{"compound": "SrRuTaGa", "space_group": "F-43m", "system": "temp. 300 K", "method": "ML-DFT (r2SCAN)", "isochoric volumetric heat capacity [MJ/(m³ K)]": 1.96}
{"compound": "TlAl2F6", "space_group": "C2", "system": "temp. 300 K", "method": "ML-r2SCAN+U", "isochoric volumetric heat capacity [MJ/(m³ K)]": 2.26}
{"compound": "C6H6Br3N", "space_group": "P21/m", "system": "temp. 300 K", "method": "ML-DFT (r2SCAN)", "isochoric volumetric heat capacity [MJ/(m³ K)]": 1.42}
{"compound": "BaW2O5(TeO3)2", "space_group": "Cmc21", "system": "at 300 K", "method": "ML-DFT (r2SCAN)", "isochoric volumetric heat capacity [MJ/(m³ K)]": 2.09}
{"compound": "RbDyMo2O8", "space_group": "P2/c", "system": "temp. 300 K", "method": "ML-DFT (r2SCAN)", "isochoric volumetric heat capacity [MJ/(m³ K)]": 2.07}
{"compound": "FrCs2Rb3V2O8", "space_group": "Pm", "system": "temp. 300 K", "method": "ML-DFT (r2SCAN)", "isochoric volumetric heat capacity [MJ/(m³ K)]": 1.57}
{"compound": "KMn4O8", "space_group": "I4/m", "system": "temp. 300 K", "method": "ML-r2SCAN+U", "isochoric volumetric heat capacity [MJ/(m³ K)]": 2.75}
{"compound": "AgInI4", "space_group": "I-4", "system": "temp. 300 K", "method": "ML-r2SCAN+rVV10", "isochoric volumetric heat capacity [MJ/(m³ K)]": 0.98}